Au1 Hg5 Rh6 [Cmmm]
functional: ML-DFT (r2SCAN)
worst-axis ρ_0λ: 14.1 ×10⁻¹⁶ Ω m²

Mg1 O6 Si1 W1 [R3]
functional: ML-r2SCAN+rVV10
estimated hydrostatic deformation potential of the lowest direct gap (dE/d ln V): -0.55 eV

Ca3 Ge2 Pd1 Sn3 [P-62m]
functional: ML-DFT (r2SCAN)
reflectivity for light of wavelength 550 nm: 54.5 %

Br17 Li1 Na6 Rb4 Rh2 [P-3m1]
functional: ML-r2SCAN + SOC
spin-orbit-induced spin splitting in the conduction band: 0.0 meV

Al1 O1 P1 Zn1 [P4/nmm]
functional: ML-DFT (r2SCAN)
c-axis hole effective mass: 3.6 m_e

Cu2CdSnSe2S2 [C2], In on Cd's site
functional: ML-r2SCAN with HSE06 band edges
remark: further charges may be stable
(+/0) donor level below the conduction band: 0.00 eV

Sr10Si2S3O12F22 [Aea2]
functional: ML-r2SCAN shifted to the HSE06 gap
index of refraction at 589 nm: 1.53

Lu1 O7 P2 Rb1 [P21/c]
functional: ML-hybrid DFT (HSE06)
estimated smallest same-k valence-to-conduction gap with SOC: 6.88 eV

Au1 Ir7 [Cmcm]
functional: ML-DFT (r2SCAN)
cohesive energy: 6.56 eV/atom

Na5SbTe3S [P21]
functional: ML-hybrid DFT (HSE06)
estimated direct band gap: 2.01 eV

C3 N1 S4 Y8 [R-3m]
functional: ML-DFT (r2SCAN)
bulk modulus: 116 GPa

Sc7Co [Pmm2]
functional: ML-DFT (r2SCAN)
cohesive energy: 4.15 eV/atom